ML-r2SCAN predicts that paired Al-on-Re and Re-on-Al antisites in ReFeAlB2 (P-4) (charge: 0) has a swap energy ΔE_swap for two nearby atoms of 1.8 eV.

ML-r2SCAN gives SnSb4Te7 (P-3m1) an elastic shear modulus of 18 GPa.

ML-r2SCAN predicts that YPt3 on H-terminated diamond(001) has a specific interfacial energy of 1.6 J/m².

ML-r2SCAN gives amorphous Nb58Al42 (remark: a learned potential made the glass) a density (d) of 6.3 g/cm3.

ML-HSE06 gives Sb2TeSe2 (C2/m) an ε∞ of 16.

ML-r²SCAN+rVV10 with HSE06 band edges gives the point defect S_i in tin(II) sulfide (Pnma) (in the growth limit that most favours this defect) (remark: further charges may be stable) a formation energy with the Fermi level at midgap of 2.0 eV.

ML-r2SCAN gives Rh3Ni3Fe2(001) (Pmmm) a workfunction of 4.6 eV.

ML-r2SCAN predicts that SnCu2Pd8 (C2/m) has a bulk modulus K of 173 GPa.

an ML model of a dielectric-dependent hybrid+SOC gives the junction between β-Al0.75In0.5Ga0.75O3 and β-Al0.75In0.25GaO3 (substrate: β-Al1.25In0.25Ga0.5O3(010)) (remark: this method failed a lab check) a CBM of β-Al0.75In0.25GaO3 relative to β-Al0.75In0.5Ga0.75O3 of 0.6 eV.

ML-r²SCAN+rVV10 with HSE06 band edges gives Ca3VN3 (010) with a ZrRh3 (110) overlayer (remark: this method failed a lab check) a barrier height ΦBn of 0.8 eV.

ML-r²SCAN and HSE06 gives NaNd2OsO6 (P21/c) a total (electronic + ionic) dielectric constant of 17.

ML-r2SCAN predicts that Ni2GaTa5Sb2 (Cmcm) has an elastic shear modulus of 69 GPa.